Learned estimates of DFT results for known or invented materials (not first-principles results).

crystal; space group; system; method; remark; result
K4Zn4OBr10; C2/c; -; ML-DFT (r2SCAN); -; electron effective mass 0.39 m0
hexagonal InP; P6₃mc, no. 186; interstitial carbon; an ML model of the study of a defect (r2SCAN+rVV10, against HSE06's band edges); further charges may be stable; defect formation energy at mid-gap under the most favorable growth conditions 4.71 eV
tetragonal Al₄Co₃CuSe₈; I-42d, no. 122; antisite selenium on the aluminum sublattice; ML-hybrid DFT (HSE06); further charges may be stable; trap level Et − Ev (-/0) 1.02 eV
film of trigonal Ag₂F(01-11) on cubic Y₃Al₅O₁₂(110); -; -; ML-r2SCAN+rVV10; this method failed a lab check; W_sep 1.73 J m⁻²